# Approximate values from a learned model for real and hypothetical materials (not simulated directly)

rhombohedral Sr3YTiV3B8 (No. 166), (0001) surface plane by ML-DFT-r2SCAN -> workfunction 3.39 eV